Q: What does ML-r2SCAN with HSE06's shift give for amorphous Si10In4Te86 (remark: a learned potential made the glass; this method failed a lab check)?
A: The predicted Tauc gap is 0.66 eV.

Q: What does ML-r2SCAN with HSE06's shift give for 58.2Ta$_{2}$O$_{5}$–36.1ZrO$_{2}$–5.7Bi$_{2}$O$_{3}$ glass (mol%) (remark: a learned potential made the glass; this method failed a lab check)?
A: The predicted Tauc gap is 4.59 eV.

Task: estimate the ML-r2SCAN with HSE06's shift result for 92.7SiO$_{2}$–4.2K$_{2}$O–3.1MgO glass (mol%) (remark: a learned potential made the glass; this method failed a lab check).
Answer: predicted Tauc gap 7.26 eV

Task: estimate the ML-r2SCAN with HSE06's shift result for 87ZrO$_{2}$–10SiO$_{2}$–3SrO glass (mol%) (remark: a learned potential made the glass; this method failed a lab check).
Answer: predicted Tauc gap 5.17 eV

Task: estimate the ML-r2SCAN with HSE06's shift result for Zr$_{30}$Se$_{70}$ glass (remark: a learned potential made the glass; this method failed a lab check).
Answer: predicted Tauc gap 1.83 eV

Task: estimate the ML-r2SCAN with HSE06's shift result for 97ZrO$_{2}$–3SiO$_{2}$ glass (mol%) (remark: a learned potential made the glass; this method failed a lab check).
Answer: predicted Tauc gap 5.07 eV

Task: estimate the ML-r2SCAN with HSE06's shift result for Si$_{0.93}$W$_{0.07}$O$_{1.237}$N$_{0.556}$ glass (remark: a learned potential made the glass; this method failed a lab check).
Answer: predicted Tauc gap 4.21 eV

Q: What does ML-r2SCAN with HSE06's shift give for amorphous Pb61Zr26Bi8Al5 oxide (remark: a learned potential made the glass; this method failed a lab check)?
A: The predicted Tauc gap is 2.88 eV.

Task: estimate the ML-r2SCAN with HSE06's shift result for Si$_{0.57}$Al$_{0.38}$B$_{0.05}$O$_{1.654}$N$_{0.087}$ glass (remark: a learned potential made the glass; this method failed a lab check).
Answer: predicted Tauc gap 6.30 eV

Q: What does ML-r2SCAN with HSE06's shift give for 63Nb$_{2}$O$_{5}$–37Al$_{2}$O$_{3}$ glass (mol%) (remark: a learned potential made the glass; this method failed a lab check)?
A: The predicted Tauc gap is 4.31 eV.

Task: estimate the ML-r2SCAN with HSE06's shift result for 42.1Ga$_{2}$O$_{3}$–41.3CaO–9.5B$_{2}$O$_{3}$–7.1Y$_{2}$O$_{3}$ glass (mol%) (remark: a learned potential made the glass; this method failed a lab check).
Answer: predicted Tauc gap 4.24 eV

Q: What does ML-r2SCAN with HSE06's shift give for 27.4In$_{2}$O$_{3}$–48.4SnO$_{2}$–24.2MgO glass (mol%) (remark: a learned potential made the glass; this method failed a lab check)?
A: The predicted Tauc gap is 2.34 eV.

Q: What does ML-r2SCAN with HSE06's shift give for Ba$_{52}$Se$_{25}$Ag$_{23}$ glass (remark: a learned potential made the glass; this method failed a lab check)?
A: The predicted Tauc gap is 1.85 eV.

Task: estimate the ML-r2SCAN with HSE06's shift result for amorphous Al53Pd47 oxide (remark: a learned potential made the glass; this method failed a lab check).
Answer: predicted Tauc gap 3.52 eV

Task: estimate the ML-r2SCAN with HSE06's shift result for amorphous Zr80Si20 oxide (remark: a learned potential made the glass; this method failed a lab check).
Answer: predicted Tauc gap 5.23 eV

Task: estimate the ML-r2SCAN with HSE06's shift result for amorphous Zr34Y31Sb25P10 oxynitride with 50% N (remark: a learned potential made the glass; this method failed a lab check).
Answer: predicted Tauc gap 2.98 eV

Q: What does ML-r2SCAN with HSE06's shift give for amorphous Bi59Ta41 oxide (remark: a learned potential made the glass; this method failed a lab check)?
A: The predicted Tauc gap is 3.82 eV.

Task: estimate the ML-r2SCAN with HSE06's shift result for 49.2SiO$_{2}$–41.5TiO$_{2}$–9.3Al$_{2}$O$_{3}$ glass (mol%) (remark: a learned potential made the glass; this method failed a lab check).
Answer: predicted Tauc gap 4.49 eV

Task: estimate the ML-r2SCAN with HSE06's shift result for 66.7BaO–28.7Al$_{2}$O$_{3}$–4.7B$_{2}$O$_{3}$ glass (mol%) (remark: a learned potential made the glass; this method failed a lab check).
Answer: predicted Tauc gap 4.86 eV

Task: estimate the ML-r2SCAN with HSE06's shift result for 32.1Al$_{2}$O$_{3}$–50.7SiO$_{2}$–17.2B$_{2}$O$_{3}$ glass (mol%) (remark: a learned potential made the glass; this method failed a lab check).
Answer: predicted Tauc gap 6.63 eV

Q: What does ML-r2SCAN with HSE06's shift give for amorphous Zr61Sr25Co14 oxide (remark: a learned potential made the glass; this method failed a lab check)?
A: The predicted Tauc gap is 4.57 eV.

Task: estimate the ML-r2SCAN with HSE06's shift result for HfO$_{1.042}$N$_{0.639}$ glass (remark: a learned potential made the glass; this method failed a lab check).
Answer: predicted Tauc gap 3.44 eV

Q: What does ML-r2SCAN with HSE06's shift give for 59SnO$_{2}$–21SiO$_{2}$–20ZnO glass (mol%) (remark: a learned potential made the glass; this method failed a lab check)?
A: The predicted Tauc gap is 2.73 eV.

Q: What does ML-r2SCAN with HSE06's shift give for Zr$_{0.88}$Sr$_{0.12}$O$_{1.081}$N$_{0.533}$ glass (remark: a learned potential made the glass; this method failed a lab check)?
A: The predicted Tauc gap is 3.33 eV.

Task: estimate the ML-r2SCAN with HSE06's shift result for amorphous Ta54Co26Hf20 oxide (remark: a learned potential made the glass; this method failed a lab check).
Answer: predicted Tauc gap 4.54 eV

Q: What does ML-r2SCAN with HSE06's shift give for 87.6SiO$_{2}$–6.7Ta$_{2}$O$_{5}$–5.6B$_{2}$O$_{3}$ glass (mol%) (remark: a learned potential made the glass; this method failed a lab check)?
A: The predicted Tauc gap is 5.83 eV.

Task: estimate the ML-r2SCAN with HSE06's shift result for amorphous In17Ag18Te65 (remark: a learned potential made the glass; this method failed a lab check).
Answer: predicted Tauc gap 0.53 eV

Q: What does ML-r2SCAN with HSE06's shift give for 60SiO$_{2}$–40ZrO$_{2}$ glass (mol%) (remark: a learned potential made the glass; this method failed a lab check)?
A: The predicted Tauc gap is 5.72 eV.

Q: What does ML-r2SCAN with HSE06's shift give for 63WO$_{3}$–37GeO$_{2}$ glass (mol%) (remark: a learned potential made the glass; this method failed a lab check)?
A: The predicted Tauc gap is 4.23 eV.

Q: What does ML-r2SCAN with HSE06's shift give for Ti$_{55}$Se$_{45}$ glass (remark: a learned potential made the glass; this method failed a lab check)?
A: The predicted Tauc gap is 2.52 eV.

Task: estimate the ML-r2SCAN with HSE06's shift result for Sb$_{33}$Se$_{62}$Te$_{5}$ glass (remark: a learned potential made the glass; this method failed a lab check).
Answer: predicted Tauc gap 1.15 eV

Q: What does ML-r2SCAN with HSE06's shift give for Si$_{0.77}$B$_{0.18}$Ca$_{0.05}$O$_{0.606}$N$_{0.836}$ glass (remark: a learned potential made the glass; this method failed a lab check)?
A: The predicted Tauc gap is 4.90 eV.